Estimated by a model fitted to DFT

[estimated HSE06] anatase TiO2 in I4_1/amd, defect pair of substitutional Sn on the Ti site and substitutional Zn on the Ti site: binding energy (positive if they attract) (Sn_Ti(0) + Zn_Ti(-2) → Sn_Ti–Zn_Ti(-2)) = 0.04 eV
[estimated HSE06] β-Si3N4 in P63/m, vacancy of N next to a vacancy of Si: binding energy (positive if they attract) (v_N(+1) + v_Si(0) → v_N–v_Si(+1)) = 3.35 eV
[surrogate HSE06] MgO in Fm-3m, Cd on Mg's site next to interstitial N: binding energy (positive if they attract) (between neutral defects) = 0.17 eV
[ML-estimated HSE06] cubic Sc2O3 in Ia-3, defect pair of substitutional La on the Sc site and an interstitial H atom: binding energy (positive if they attract) (between neutral defects) = 0.07 eV
[surrogate HSE06] zircon-type HfSiO4, defect pair of substitutional As on the Hf site and substitutional La on the Hf site: binding energy (positive if they attract) (As_Hf(-1) + La_Hf(-1) → As_Hf–La_Hf(-2)) = -0.02 eV
[ML-estimated HSE06] Si, defect pair of an interstitial Ni atom and an interstitial vanadium atom: binding energy (positive if they attract) (Ni_i(0) + vanadium_i(0) → Ni_i–vanadium_i(0)) = 0.42 eV
[ML-estimated HSE06] wurtzite AlN in P63mc, Sc on Al's site next to interstitial Cr: binding energy (positive if they attract) (Fermi level at the valence band's top) = 0.16 eV
[ML-estimated HSE06] alpha-Al2O3 in R-3c, defect pair of substitutional Si on the Al site and an interstitial K atom: binding energy (positive if they attract) (Si_Al(-1) + K_i(+1) → Si_Al–K_i(0)) = 1.41 eV
[ML-HSE06] monoclinic HfO2, defect pair of substitutional Ti on the Hf site and an interstitial Co atom: binding energy (positive if they attract) (Ti_Hf(0) + Co_i(+3) → Ti_Hf–Co_i(+3)) = 0.48 eV
[ML-predicted HSE06] CaF2 in Fm-3m, P on F's site next to interstitial Cl: binding energy (positive if they attract) (P_F(+4) + Cl_i(+1) → P_F–Cl_i(+5)) = 2.04 eV
[ML-estimated HSE06] hexagonal La2O3, defect pair of substitutional B on the La site and substitutional Y on the La site: binding energy (positive if they attract) (B_La(-2) + Y_La(0) → B_La–Y_La(-2)) = 0.18 eV
[estimated HSE06] Si2N2O in Cmc2_1, defect pair of substitutional As on the O site and substitutional Fe on the Si site: binding energy (positive if they attract) (As_O(-1) + Fe_Si(-1) → As_O–Fe_Si(-2)) = -0.6 eV
[ML-estimated HSE06] 2H-WS2 in P63/mmc, S on W's site next to Se on S's site: binding energy (positive if they attract) (S_W(0) + Se_S(0) → S_W–Se_S(0)) = 0.12 eV
[ML-HSE06] HfZrO4 in Pc, Ag on Hf's site next to Te on O's site, an ordered alloy: binding energy (positive if they attract) (Ag_Hf(-1) + Te_O(+2) → Ag_Hf–Te_O(+1)) = 3.51 eV
[ML-HSE06] zinc oxide ZnO, defect pair of substitutional In on the Zn site and substitutional Ta on the Zn site: binding energy (positive if they attract) (Fermi level at mid-gap) = -1.28 eV
[ML-predicted HSE06] 2H-MoS2, defect pair of substitutional Mg on the Mo site and substitutional N on the S site: binding energy (positive if they attract) (Mg_Mo(-1) + N_S(-1) → Mg_Mo–N_S(-2)) = 0.21 eV
[estimated HSE06] wurtzite GaN in P63mc, Hf on Ga's site next to N on Ga's site: binding energy (positive if they attract) (Hf_Ga(+1) + N_Ga(-1) → Hf_Ga–N_Ga(0)) = 1.34 eV
[ML-HSE06] indium gallium zinc oxide InGaZnO4 in P2/m, defect pair of substitutional Lu on the In site and an interstitial Fe atom, ordered arrangement of the alloy atoms: binding energy (positive if they attract) (Fermi level at mid-gap) = 0.21 eV
[surrogate HSE06] gallium phosphide GaP, defect pair of substitutional Na on the Ga site and substitutional Y on the Ga site: binding energy (positive if they attract) (between neutral defects) = 0.17 eV
[ML-predicted HSE06] 4H-SiC in P63mc, Mg on Si's site next to interstitial Fe: binding energy (positive if they attract) (Fermi level at the valence band's top) = 1.16 eV
[ML-estimated HSE06] zinc selenide ZnSe, defect pair of substitutional Na on the Zn site and an interstitial H atom: binding energy (positive if they attract) (Na_Zn(-1) + H_i(-1) → Na_Zn–H_i(-2)) = -0.25 eV
[estimated HSE06] zinc-blende SiGe in F-43m, Lu on Ge's site next to Sb on Ge's site, an ordered alloy: binding energy (positive if they attract) (Fermi level at mid-gap) = 0.34 eV
[ML-estimated HSE06] rutile SnO2 in P4_2/mnm, defect pair of substitutional Sr on the Sn site and an interstitial Mn atom: binding energy (positive if they attract) (between neutral defects) = 5.09 eV
[ML-estimated HSE06] baddeleyite (ZrO2), defect pair of substitutional Be on the Zr site and substitutional W on the Zr site: binding energy (positive if they attract) (Be_Zr(-2) + W_Zr(0) → Be_Zr–W_Zr(-2)) = 0.2 eV
[ML-estimated HSE06] C in Fd-3m, Be on C's site next to Be on C's site: binding energy (positive if they attract) (Fermi level at the conduction band's bottom) = -4.55 eV
[surrogate HSE06] aluminum arsenide AlAs, defect pair of substitutional P on the Al site and an interstitial Ni atom: binding energy (positive if they attract) (P_Al(+1) + Ni_i(0) → P_Al–Ni_i(+1)) = 0.36 eV
[ML-HSE06] ZnTe in F-43m, Al on Zn's site next to Al on Zn's site: binding energy (positive if they attract) (Al_Zn(+1) + Al_Zn(+1) → Al_Zn–Al_Zn(+2)) = -0.25 eV
[ML-estimated HSE06] CuAu-I ordered InGaAs2, defect pair of substitutional C on the As site and an interstitial Fe atom, ordered arrangement of the alloy atoms: binding energy (positive if they attract) (Fermi level at the conduction band's bottom) = 0.52 eV
[surrogate HSE06] 2H-WSe2 in P6_3/mmc, defect pair of substitutional Re on the W site and substitutional Ta on the W site: binding energy (positive if they attract) (Re_W(+1) + Ta_W(-1) → Re_W–Ta_W(0)) = 0.37 eV
[surrogate HSE06] alpha-SnO, defect pair of substitutional Ga on the Sn site and substitutional Mn on the Sn site: binding energy (positive if they attract) (Ga_Sn(+1) + Mn_Sn(0) → Ga_Sn–Mn_Sn(+1)) = 0.21 eV
[ML-estimated HSE06] alpha-quartz SiO2 in P3221, Ca on Si's site next to interstitial H: binding energy (positive if they attract) (Ca_Si(+1) + H_i(+1) → Ca_Si–H_i(+2)) = 1.09 eV
[ML-predicted HSE06] hexagonal BN, defect pair of substitutional Ag on the B site and substitutional Mg on the B site: binding energy (positive if they attract) (Ag_B(-1) + Mg_B(-1) → Ag_B–Mg_B(-2)) = 0.4 eV